Estimates, from a fitted model

For each compound: ML-estimated electron work function [eV]; ML-estimated temperature of fusion [K]
S1 Te2 4.98 636
cesium hexabromoselenate 5.08 899
Ge1 Pb1 S2 4.67 976
Ni2 O1 Ti2 4.07 1812
Cr2O2.75Te0.25 5.16 2066
Ge2 Mg1 Y2 3.63 1923
Cu2 Fe2 Hg3 Se8 5.29 925
Ni1 O2 Pd1 5.28 1709
Al2 Cd1 Ge3 Te10 5.11 888
C1 Cl3 Li6 N1 Sn1 4.05 828